| Crystal | Symmetry | System | Functional | Remark | Result |
|---|---|---|---|---|---|
| SrCo4Te4BrClO12 | C2/c | - | ML-r2SCAN+U+rVV10 | - | effective mass of a hole (m*_h) 7 m_e |
| BaGdBr5 | C2/c | - | ML-r2SCAN+rVV10 and HSE06 | - | static dielectric constant κ 11 |
| BaYIO6 | P312 | - | ML-HSE06 | - | electronic dielectric constant 3.1 |
| Al₂Mo₃O₁₂ | Ia3̄d, No. 230 | - | ML-r2SCAN+U | - | effective mass of a hole (m*_h) 7 m_e |
| ScInTe₃ | Cmc2₁, No. 36 | iodine substitutional on tellurium (I_{Te}) | ML-HSE06 | further charges may be stable | (+1/0) donor level above the valence band 1.0 eV |
| Al₈In₈As₇P₇N₂ | Imm2, No. 44 | neutral arsenic-site vacancy (V_{As}), As-rich | ML-r2SCAN | - | energy of formation 2.7 eV |
| Ca₂FePdN | P4/mmm, No. 123 | - | ML-r2SCAN | - | bare plasma frequency ω_pl 2.7 eV |
| Y₃Pd₂Ag₂(011) slab | Cmmm, No. 65 | - | ML-r2SCAN | - | vacuum work function 3.3 eV |
| VCo6Ir6Pt6Rh | P-1 | (010) surface | ML-RPBE | - | adsorption energy of atomic carbon at the GGA-RPBE level 2.0 eV |
| Ge₆O(202̄1) slab | P3̄1m, No. 162 | - | ML-r2SCAN | - | vacuum work function 4.8 eV |
| Zr₃Os₂AuSb₃ | P1̄, No. 2 | - | ML-r2SCAN | - | electron effective mass 1.0 m_e |
| I4/mmm Ba2HfS4(001) on F-43m ScAuSn(100), fit 2 | - | - | ML-r2SCAN+rVV10 | this method failed a lab check | ideal work of separation 0.9 J m⁻² |